{"formula": "HfTa3V8", "sg": "P3m1", "xc": "ML-r²SCAN", "plasmonic quality −ε1/ε2 at 633 nm": 0.00}
{"formula": "HfPd₄F₂", "sg": "No. 136", "xc": "ML-r²SCAN", "plasmonic quality −ε1/ε2 at 633 nm": 0.03}
{"formula": "Se₃Ni₄Sn₄", "sg": "No. 71", "xc": "ML-r²SCAN", "plasmonic quality −ε1/ε2 at 633 nm": 0.06}
{"formula": "Ti₂Pt₃CuSi₄", "sg": "No. 115", "xc": "ML-r²SCAN", "plasmonic quality −ε1/ε2 at 633 nm": 0.00}
{"formula": "Al₄CuNi₂Pt₅", "sg": "No. 63", "xc": "ML-r²SCAN", "plasmonic quality −ε1/ε2 at 633 nm": 0.22}
{"formula": "B₂Co₅P₂", "sg": "No. 2", "xc": "ML-r²SCAN", "plasmonic quality −ε1/ε2 at 633 nm": 0.00}
{"formula": "Hf2NbGa5", "sg": "I4/mmm", "xc": "ML-r²SCAN", "plasmonic quality −ε1/ε2 at 633 nm": 0.05}
{"formula": "ZrRhC2", "sg": "Pnma", "xc": "ML-r²SCAN", "plasmonic quality −ε1/ε2 at 633 nm": 0.00}
{"formula": "CsK₂Au₇", "sg": "No. 65", "xc": "ML-r²SCAN", "plasmonic quality −ε1/ε2 at 633 nm": 0.08}
{"formula": "Mo₂RhPt₆", "sg": "No. 12", "xc": "ML-r²SCAN", "plasmonic quality −ε1/ε2 at 633 nm": 0.24}
{"formula": "Sr₈Ca₃Zn₃Bi₂", "sg": "No. 12", "xc": "ML-r²SCAN", "plasmonic quality −ε1/ε2 at 633 nm": 0.31}
{"formula": "Ru₂Pt", "sg": "No. 139", "xc": "ML-r²SCAN", "plasmonic quality −ε1/ε2 at 633 nm": 0.66}